Machine-learning estimates, not calculations

When the Co2MnSi(110) [Fm-3m]/BAs(110) [F-43m] interface is calculated with ML-estimated r2SCAN+rVV10 (remark: this method failed a lab check: work of separation), the interface separation energy is 2.33 J/m². We ran ML-estimated r2SCAN+rVV10 on the BaSnO3(100) [Pm-3m]/RbLuS2(0001) [R-3m] interface and found that its interface separation energy is 0.6 J/m². When the Cu6Sn5(001) [C2/c]/CoSi2(110) [Fm-3m] interface is calculated with ML-estimated r2SCAN+rVV10, the interface separation energy is 2.38 J/m². We ran ML-estimated r2SCAN+rVV10 on TiAl(101) deposited on WO2(100) (tugarinovite structure) (remark: this method has passed no lab check, and failed one on pairs that react) and found that its work of interfacial separation per unit area is 2.48 J/m². When the Ru(10-10) [P63/mmc]/Hf(10-10) [P63/mmc] interface is calculated with ML-estimated r2SCAN+rVV10, the interface separation energy is 5.64 J/m². When the Al(100) [Fm-3m]/In2Ge2O7(111) [C2/m] interface is calculated with ML-estimated r2SCAN+rVV10 (remark: this method failed a lab check: work of separation), the interface separation energy is 2.3 J/m². We ran ML-estimated r2SCAN+rVV10 on the C(0001) [P63/mmc]/SiO2(101) [I-42d] interface (remark: this method failed a lab check: work of separation) and found that its interface separation energy is 0.2 J/m². When the BiCuS2(001) [Pnma]/LaNbO4(110) [C2/c] interface is calculated with ML-estimated r2SCAN+rVV10, the interface separation energy is 0.7 J/m². We ran ML-estimated r2SCAN+rVV10 on Fm-3m YP(100) on R-3m Ca2PI(10-14) (remark: this method failed a lab check: work of separation) and found that its interface separation energy is 0.56 J/m². We ran ML-estimated r2SCAN+rVV10 on I4/mcm Ta2Si(112) on P21/m TiS3(001) (remark: this method failed a lab check: work of separation) and found that its interface separation energy is 3.34 J/m². When the SiS2(010) [Ibam]/ZnCN2(100) [I-42d] interface is calculated with ML-estimated r2SCAN+rVV10, the interface separation energy is 0.24 J/m². When P-3m1 Ta2C(01-11) on P42/mnm MgF2(101) is calculated with ML-estimated r2SCAN+rVV10 (remark: this method failed a lab check: work of separation), the interface separation energy is 1.05 J/m². We ran ML-estimated r2SCAN+rVV10 on the HoTl(100) [Pm-3m]/Si2N2O(100) [Cmc21] interface (remark: this method failed a lab check: work of separation) and found that its interface separation energy is 3.82 J/m². When the SrPd2(100) [Fd-3m]/Zr2InN(0001) [P63/mmc] interface is calculated with ML-estimated r2SCAN+rVV10, the interface separation energy is 3.27 J/m². When P42/mnm FeGa3(111) on R-3m Bi2Te3(0001) is calculated with ML-estimated r2SCAN+rVV10, the interface separation energy is 0.79 J/m². We ran ML-estimated r2SCAN+rVV10 on the ZrRh3(100) [Pm-3m]/CsCl(110) [Pm-3m] interface (remark: this method failed a lab check: work of separation) and found that its interface separation energy is 0.7 J/m².